All values below are estimates from a machine-learned model of what the named method would give, not calculations or measurements. Some random noise has been added.

Using ML-predicted HSE06, we find that the binding energy (separated minus paired, all defects neutral) for the Ru_i defect adjacent to vanadium substituting for Si in SiGe is 1.41 eV.
The attachment energy (one extra neutral interstitial joining a neutral cluster, positive if bound) for a complex of one vacancy and two Sb on adjoining lattice sites in silicon after capturing the vanadium interstitial, according to ML-predicted HSE06, is 2.60 eV.
Note on an interstitial Li atom bound to a cluster of three Se substituted next to a vacancy in Si (Fd-3m) (remark: all defects neutral): interstitial trapping energy with ML-predicted HSE06 is 1.49 eV.
For the 1NN complex of Ga occupying one Ge site with a single vanadium atom replacing Si in SiGe (F-43m), the ML-predicted HSE06 pair stabilization energy (energy saved by combining two neutral defects into a neutral complex) is 0.80 eV.
ML-predicted HSE06 puts the defect-defect binding energy for the first-neighbour pair formed by one Ag atom in an interstitial position and an interstitial Zn atom in SiGe (remark: all defects neutral) at 0.36 eV.
